Machine-learning estimates, not calculations

compound & symmetry & system & method & remark & result \\
\hline
rhombohedral LaAlO3 & R-3c & B on Al's site next to interstitial Na & ML-predicted HSE06 & shallow levels aren't counted & (2+/3+) triple donor level below the conduction band 5.26 eV \\
OZn & P6₃mc & migration of the Ti interstitial, wurtzite, net charge +4 & ML-predicted r2SCAN & - & migration barrier 1.42 eV \\
O₃Sc₂ & Ia3̄ & migration of the C interstitial, bixbyite, net charge 0 & surrogate HSE06 & - & migration barrier 2.33 eV \\
o-HfO₂ & Pca2₁ & vacancy–W complex (V_O–W_Hf) & ML-predicted HSE06 & - & binding energy (> 0 is attractive) for W_Hf⁰ + V_O²⁺ ⇌ (W_Hf–V_O)²⁺ 0.45 eV \\